Machine-learning estimates for real and hypothetical materials (not calculations):

Within ML-DD-RSH-CAM, a manganese atom occupying a lithium lattice site in orthorhombic Al2LiPS2 in Cmc21 (remark: further charges may be stable) is found to have a transition level above valence band (+1/0) of 3.66 eV.